Estimates for ideal, clean interfaces

ML-predicted r²SCAN+rVV10 predicts that Co2Si(101)/Nb3B2(111) has a work per unit area to separate the interface into two free surfaces of 5.04 J m⁻².
ML-predicted r²SCAN+rVV10 gives Ru5Si3(010)/RbHoS2(0001) (remark: this method failed a lab check: work of separation) a work per unit area to separate the interface into two free surfaces of 0.42 J m⁻².
ML-predicted r²SCAN+rVV10 predicts that MgO(100)/Ba2CaWO6(110) has a work per unit area to separate the interface into two free surfaces of 1.75 J m⁻².
ML-predicted r²SCAN+rVV10 gives Pbcn AlTaO4(010) on Cmc21 Si2N2O(010) a work per unit area to separate the interface into two free surfaces of 2.94 J m⁻².
ML-predicted r²SCAN+rVV10 gives Hf3AlN(001)/Pd3Sn(111) a work per unit area to separate the interface into two free surfaces of 3.39 J m⁻².
ML-predicted r²SCAN+rVV10 predicts that Fm-3m Al(111) on Fm-3m Rb2SnCl6(100) (remark: this method failed a lab check: work of separation) has a work per unit area to separate the interface into two free surfaces of 0.23 J m⁻².
ML-predicted r²SCAN+rVV10 predicts that AgScSe2(10-10)/cubic ZnS(111)A has a work per unit area to separate the interface into two free surfaces of 1.08 J m⁻².
ML-predicted r²SCAN+rVV10 predicts that C2/m Pt3Si(10-1) on F-43m CdTe(110) (remark: this method failed a lab check: work of separation) has a work per unit area to separate the interface into two free surfaces of 1.23 J m⁻².
ML-predicted r²SCAN+rVV10 predicts that Pd(111)/TiNiSn(110) (remark: this method failed a lab check: work of separation) has a work per unit area to separate the interface into two free surfaces of 4.18 J m⁻².
ML-predicted r²SCAN+rVV10 predicts that Im-3m Li(111) on Pm-3m NbIr3(111) has a work per unit area to separate the interface into two free surfaces of 2.96 J m⁻².
ML-predicted r²SCAN+rVV10 gives P4/mbm Nb3B2(100) on P-4m2 InGaSb2(001) [zincblende (100)] (remark: this method failed a lab check: work of separation) a work per unit area to separate the interface into two free surfaces of 2.7 J m⁻².
ML-predicted r²SCAN+rVV10 gives Nb3Au(100)/Sr(0001) a work per unit area to separate the interface into two free surfaces of 2.17 J m⁻².
ML-predicted r²SCAN+rVV10 predicts that I4/mmm La2BiO2(101) on I41/amd TiO2(112) (remark: this method failed a lab check: work of separation) has a work per unit area to separate the interface into two free surfaces of 1.51 J m⁻².
ML-predicted r²SCAN+rVV10 predicts that an Al3Sc(111)/Zr-terminated SrZrO3(010) stack (remark: this method failed a lab check: a work of adhesion's change between two substrates) has a reversible work per unit area to separate the interface into two free surfaces of 1.37 J m⁻².
ML-predicted r²SCAN+rVV10 predicts that Pt2Si(101)/Ni2Si(001) has a work per unit area to separate the interface into two free surfaces of 3.24 J m⁻².
ML-predicted r²SCAN+rVV10 gives Rh(111)/RbBr(100) (remark: this method failed a lab check: work of separation) a work per unit area to separate the interface into two free surfaces of 0.51 J m⁻².